Learned estimates of DFT results for real and hypothetical materials (not calculations):

When Zr5Ta6S6O5 in P-42m is calculated with ML-HSE06+D3, the predicted energy band gap is 0.0 eV.

When an IrGa contact to GaP(001) is calculated with ML-r2SCAN, the γ_int is 0.8 J m-2.

When LiCoSiO4 in C2, no. 5 is calculated with ML-r2SCAN+U (remark: without LO-TO splitting), the highest Γ-point phonon frequency is 995 1/cm.

We ran ML-r2SCAN+rVV10 on Li2Sn7Se5S4 in Cmmm, no. 65 and found that its elastic shear modulus is 25 GPa.